Surrogate-model predictions

[ML-estimated DFT-HSE06] HfO₂ (hafnium dioxide) (Pca2₁, #29), Re_Hf–W_Hf complex (remark: shallow levels aren't counted): transition level above valence band (+5/+4) = 1.9 eV